Machine-learning estimates for materials that may not exist (not calculations).

[ML-r2SCAN meta-GGA] interface between crystalline RuTa and a-ZrO2, with 2 interfacial O atoms per nm² (remark: a learned potential made the glass; this method failed a lab check): Φm,eff = 4.03 eV
[ML-r2SCAN meta-GGA] lithium fluoride (LiF) [F-43m, No. 216]: high-frequency dielectric constant ε∞ (r2SCAN) = 1.86
[ML-r2SCAN meta-GGA] Zr3P2 [Pnma, No. 62]: formation energy per atom = -1.38 eV/atom
[ML-r2SCAN meta-GGA] LaSn3–4H-SiC (000-1) interface: γ_int = 1.45 J/m^2
[ML-r2SCAN+rVV10 with HSE06 band edges] monolayer MoSe2 on ZrSiS (remark: this method failed a lab check): n-type barrier height = 1.06 eV
[ML-r2SCAN meta-GGA] Ag5PtPd6 [Immm, No. 71]: ħω_p = 4.69 eV
[ML-r2SCAN+U and HSE06] MoNi2SiO6 [P1, No. 1]: electronic dielectric constant = 5.11
[ML-r2SCAN meta-GGA] BaSe3S4 [P3], Ba and Se on each other's sites, charge: 0: energy cost of swapping two nearby atoms = 2.04 eV
[ML-r2SCAN meta-GGA] InScTe3 [Cmc2_1, No. 36]: CBM effective mass = 0.67 m_0
[ML-r2SCAN meta-GGA] amorphous copper-titanium-nitrogen (81 at.% Cu, 14 at.% Ti and 5 at.% N) (remark: a learned potential made the glass; the modulus is about 15% above a fully relaxed glass's): elastic modulus (E) = 95 GPa
[ML-r2SCAN+rVV10] TaRbS2 [P6_3/mmc, No. 194], neutral Ta vacancy, Ta-rich growth conditions: formation energy = 3.27 eV
[ML-r2SCAN meta-GGA] titanium-tantalum-phosphorus metallic glass (63 at.% Ti, 16 at.% Ta and 21 at.% P) (remark: a learned potential made the glass): density ρ = 6.76 g/cm³